Surrogate-model predictions

ZnSe, Y on Zn moving with a neighbouring V_Zn [-1], zinc-blende | ML-predicted r2SCAN | migration barrier: 1.58 eV
zinc-blende GaSb, Cl on Sb's site next to In on Ga's site | ML-predicted HSE06 | defect-pair binding energy for Cl_Sb(0) + In_Ga(0) → Cl_Sb–In_Ga(0): 0.51 eV
zincite (ZnO), Ga_Zn-Ni_i complex | ML-HSE06 | binding energy in the neutral charge state: -0.01 eV
rock-salt MgO, manganese atom at an interstitial site beside boron at a magnesium site | surrogate HSE06 | binding energy when E_F lies at the conduction band's bottom: 2.91 eV